{"formula": "N48Zr52 glass (2.359 g/cm3)", "xc": "ML-r2SCAN", "remark": "a learned potential made the glass", "zero-frequency dielectric constant": 19}
{"formula": "amorphous Si65Na23B12 oxide", "xc": "ML-r2SCAN", "remark": "a learned potential made the glass", "zero-frequency dielectric constant": 4.9}
{"formula": "Ta0.65Sr0.35O1.975 glass", "xc": "ML-r2SCAN", "remark": "a learned potential made the glass", "zero-frequency dielectric constant": 15}
{"formula": "amorphous Si53Pt47 oxide", "xc": "ML-r2SCAN", "remark": "a learned potential made the glass", "zero-frequency dielectric constant": 6.9}
{"formula": "amorphous In43Zr30Zn27 oxide", "xc": "ML-r2SCAN", "remark": "a learned potential made the glass", "zero-frequency dielectric constant": 18}
{"formula": "amorphous Zr80Ga20 oxide", "xc": "ML-r2SCAN", "remark": "a learned potential made the glass", "zero-frequency dielectric constant": 21}
{"formula": "Ti0.83Ta0.11Si0.06O2.055 glass", "xc": "ML-r2SCAN", "remark": "a learned potential made the glass", "zero-frequency dielectric constant": 27}
{"formula": "amorphous Nb49Cr28Si23 oxynitride with 26% N", "xc": "ML-r2SCAN", "remark": "a learned potential made the glass", "zero-frequency dielectric constant": 17}
{"formula": "Hf32S14Se21Te33 glass", "xc": "ML-r2SCAN", "remark": "a learned potential made the glass", "zero-frequency dielectric constant": 20}
{"formula": "Ti0.62Si0.19Y0.1W0.09O2.04 glass", "xc": "ML-r2SCAN", "remark": "a learned potential made the glass", "zero-frequency dielectric constant": 18}
{"formula": "W0.74Ti0.14Zr0.12O2.74 glass", "xc": "ML-r2SCAN", "remark": "a learned potential made the glass", "zero-frequency dielectric constant": 13}
{"formula": "Si0.56Ti0.28B0.16O1.92 glass", "xc": "ML-r2SCAN", "remark": "a learned potential made the glass", "zero-frequency dielectric constant": 6.0}
{"formula": "Al0.65B0.29Ge0.06O1.53 glass", "xc": "ML-r2SCAN", "remark": "a learned potential made the glass", "zero-frequency dielectric constant": 7.1}
{"formula": "As24Se38Y38 glass", "xc": "ML-r2SCAN", "remark": "a learned potential made the glass", "zero-frequency dielectric constant": 19}
{"formula": "HfTiOxNy glass (Hf:Ti = 69:31, O:N = 60:40)", "xc": "ML-r2SCAN", "remark": "a learned potential made the glass", "zero-frequency dielectric constant": 27}
{"formula": "SiLaOxNy glass (Si:La = 53:47, O:N = 49:51)", "xc": "ML-r2SCAN", "remark": "a learned potential made the glass", "zero-frequency dielectric constant": 18}